# Values estimated by a neural network for known or invented materials (not simulated directly)

PbHfₓTi₁₋ₓO₃ (x = 0.75)/SrSnₓTi₁₋ₓO₃ (x = 0.5) interface, (001) orientation, at the in-plane lattice constant of SrTiO₃; an ML model of a dielectric-dependent hybrid + spin-orbit coupling (remark: this method failed a lab check); CBM of the second layer relative to the first layer: 0.9 eV
β-(AlₓGa₁₋ₓ)₂O₃ (x = 0.75)/β-Ga₂O₃ interface, (010) orientation, at the in-plane lattice constant of β-Al₀.₂₅Ga₁.₇₅O₃; an ML model of a dielectric-dependent hybrid + spin-orbit coupling (remark: this method failed a lab check); CBM of the second layer relative to the first layer: -1.5 eV